At the ML-r2SCAN level, Li₅MnCa₂ (Cmcm) shows a lowest of the three principal unscreened plasma energies of 2.31 eV.
According to ML-r2SCAN, ReCe₃C₆ (Cmc2₁) has a ρλ along the worst axis of 139 ×10⁻¹⁶ Ω m².